KLaTe2 (R-3m) was studied in ML-r2SCAN+rVV10, where its directionally averaged lattice thermal conductivity κl at room temperature for a monoisotopic composition (Peierls–Boltzmann equation, r2SCAN) equals 2.94 W/mK. Within ML-r2SCAN, Dy₃Si₂O₈Cl (Pnma) (at 300 K) is found to have a monoisotopic lattice thermal conductivity of 3.3 W/mK. Cs2ThF6 (P-62m) (at 300 K) was studied in ML-r2SCAN, where its monoisotopic lattice thermal conductivity equals 1.44 W/mK. Within ML-r2SCAN, Ba₂PbSnSe₄ (C2/m) (at 300 K) is found to have a monoisotopic lattice thermal conductivity of 0.89 W/mK. MnOF (C2/m) (at 300 K) was studied in ML-r2SCAN+U, where its monoisotopic lattice thermal conductivity equals 16.0 W/mK. Dy₃CuBaSe₇ (P2) (at 300 K) was studied in ML-r2SCAN, where its monoisotopic lattice thermal conductivity equals 0.93 W/mK. Within ML-r2SCAN, AgScP₂O₇ (P-1) is found to have a directionally averaged lattice thermal conductivity κl at room temperature for a monoisotopic composition (Peierls–Boltzmann equation, r2SCAN) of 1.47 W/mK. Within ML-r2SCAN, RbTlPb₂I₂O₁₂ (C2/c) (at 300 K) is found to have a monoisotopic lattice thermal conductivity of 1.03 W/mK.